Surrogate-model predictions

zinc-blende ZnS in F-43m, Be on Zn's site next to Ti on Zn's site by ML-hybrid DFT (HSE06) => pair binding energy (isolated defects minus complex) for neutral defects 0.14 eV
rutile stannic oxide in No. 136, In at the Sn position next to Se at the O position (In_{Sn}–Se_{O}) by ML-estimated hybrid DFT (HSE06) => pair binding energy (isolated defects minus complex) for Fermi energy at the conduction band edge 0.15 eV
alpha-gallium(III) nitride, Zr at the Ga position next to a vanadium interstitial defect by ML-estimated hybrid DFT (HSE06) => pair binding energy (isolated defects minus complex) for Fermi energy at the conduction band edge 0.63 eV
β-silicon nitride, As at the N position next to a H interstitial defect (As_{N}–H_{i}) by ML-hybrid DFT (HSE06) => pair binding energy (isolated defects minus complex) for neutral defects 0.59 eV
monoclinic HfO2 in P21/c, Ba on Hf's site next to interstitial N by ML-predicted hybrid DFT (HSE06) => pair binding energy (isolated defects minus complex) for (Ba_{Hf}–N_{i})^{×} from Ba_{Hf}′′ + N_{i}^{••} 1.86 eV
InGaZnO4 in P2/m, Hf on Zn's site next to interstitial vanadium (V, which isn't a vacancy), an ordered alloy by ML-hybrid DFT (HSE06) => pair binding energy (isolated defects minus complex) for neutral defects 0.44 eV
2H-MoS2 in P63/mmc, Re on Mo's site next to interstitial F by estimated hybrid DFT (HSE06) => pair binding energy (isolated defects minus complex) for neutral defects 1.35 eV
4H-SiC in P63mc, Ga on C's site next to S on Si's site by ML-hybrid DFT (HSE06) => pair binding energy (isolated defects minus complex) for Fermi energy at mid-gap 2.29 eV
zinc-blende indium(III) phosphide in No. 216, Mg at the In position next to Sb at the In position (Mg_{In}–Sb_{In}) by surrogate hybrid DFT (HSE06) => pair binding energy (isolated defects minus complex) for neutral defects 1.68 eV
sapphire (aluminium oxide), Al-on-O antisite defect next to a Cr interstitial defect (Al_{O}–Cr_{i}) by ML-predicted hybrid DFT (HSE06) => pair binding energy (isolated defects minus complex) for (Al_{O}–Cr_{i})^{••} from Al_{O}^{•} + Cr_{i}^{•} 1.83 eV
w-aluminum nitride, Sn at the Al position next to Y at the Al position (Sn_{Al}–Y_{Al}) by estimated hybrid DFT (HSE06) => pair binding energy (isolated defects minus complex) for (Sn_{Al}–Y_{Al})^{•} from Sn_{Al}^{•} + Y_{Al}^{×} -0.02 eV
zinc-blende SiGe in No. 216, Sb at the Si position next to a Cu interstitial defect (Sb_{Si}–Cu_{i}), an ordered alloy by ML-estimated hybrid DFT (HSE06) => pair binding energy (isolated defects minus complex) for (Sb_{Si}–Cu_{i})^{••} from Sb_{Si}^{•} + Cu_{i}^{•} -0.25 eV
cubic cadmium telluride, C at the Te position next to Na at the Cd position (C_{Te}–Na_{Cd}) by ML-estimated hybrid DFT (HSE06) => pair binding energy (isolated defects minus complex) for neutral defects 0.62 eV
zinc-blende GaP in F-43m, K on Ga's site next to Mn on Ga's site by ML-estimated hybrid DFT (HSE06) => pair binding energy (isolated defects minus complex) for (K_{Ga}–Mn_{Ga})′′′ from K_{Ga}′′ + Mn_{Ga}′ -0.55 eV
cubic scandium(III) oxide, Sr at the Sc position next to a vacancy on the O sublattice (Sr_{Sc}–V_{O}) by ML-predicted hybrid DFT (HSE06) => pair binding energy (isolated defects minus complex) for Fermi energy at the conduction band edge -0.07 eV
bromellite (beryllia), C interstitial defect next to a H interstitial defect (C_{i}–H_{i}) by ML-estimated hybrid DFT (HSE06) => pair binding energy (isolated defects minus complex) for neutral defects 3.17 eV